Neither calculated nor measured, every value below is a machine-learned model's estimate of what the named method would find. Some random noise has been added.

This section concerns germanium containing the Co_i defect attached to a complex of one vacancy and one Mg on adjoining lattice sites (remark: all defects neutral), whose incremental interstitial binding energy in surrogate HSE06 is about 1.92 eV.
Based on surrogate HSE06, the binding energy for a complex of substitutional Ag on the Si site and an interstitial B atom at nearest-neighbour separation in SiGe, ordered as zinc blende (the real alloy is random) (remark: all defects neutral) is estimated at 3.1 eV.
When germanium containing an extra Zn atom between lattice sites attached to a vacancy decorated with two N on adjacent substitutional sites is treated with surrogate HSE06, the incremental binding energy (separate cluster and interstitial minus the combined complex, all neutral) is 3.94 eV.
For a single Cu interstitial bound to a vacancy decorated with one S on adjacent substitutional sites in silicon, the surrogate HSE06 capture energy (drop in energy on adding one neutral interstitial to the neutral cluster) is 3.54 eV.
As for a cluster of one As and two In substituted next to a vacancy in silicon (remark: all defects neutral), the total binding energy with surrogate HSE06 comes out at 5.3 eV.
Method: surrogate HSE06; property: neutral-pair binding energy (positive when the pair is more stable than its separate neutral parts); structure: a pair of adjacent defects in SiGe, ordered as zinc blende (the real alloy is random) comprising a single Si vacancy and the Ru-on-Ge substitution; value: 1.9 eV.
System: silicon with Te on the Si sublattice sitting right next to an interstitial Au atom (remark: all defects neutral); functional: surrogate HSE06; pairwise binding energy: about 0.7 eV.
Applied to an interstitial vanadium atom and La occupying one Ge site side by side in SiGe, ordered as zinc blende (the real alloy is random), surrogate HSE06 gives the pair dissociation energy (energy needed to split the neutral pair into isolated neutral defects) as 2.2 eV.
The surrogate HSE06 pair binding strength (energy by which the neutral pair lies below its separate neutral constituents) for the nearest-neighbour pair of substitutional Ca on the Ge site and an interstitial Zr atom in SiGe, ordered as zinc blende (the real alloy is random) is 2.3 eV.
In this work, the binding energy for germanium containing an interstitial Co atom and C at a site normally held by Ge as nearest neighbours (remark: all defects neutral) at the surrogate HSE06 level is 0.3 eV.
With surrogate HSE06, the neutral complex binding energy for a single vacancy and Zr at a site normally held by Ge side by side in Ge is 2.71 eV.
The pairwise binding energy that surrogate HSE06 assigns to Al occupying one Si site paired with the Ba_Ge substitutional defect at nearest-neighbour distance in SiGe (remark: all defects neutral) is about 1.1 eV.
The surrogate HSE06 number for the sequential binding energy (energy with which the preformed neutral cluster holds one further neutral interstitial) of the defect in Si made by adding the O interstitial to the vacancy-dopant cluster In2V is 1.9 eV.
The defect binding energy (pair and separate parts all uncharged, positive means bound) for one O atom in place of a host Ge atom as a nearest neighbour of Si at a site normally held by Ge in Ge, according to surrogate HSE06, is 1.1 eV.
We report the surrogate HSE06 interstitial binding energy (relative to the existing neutral cluster and a distant neutral interstitial, positive if bound) for Si (Fd-3m) containing one Co atom in an interstitial position attached to a vacancy decorated with one In on adjacent substitutional sites as 2.8 eV.
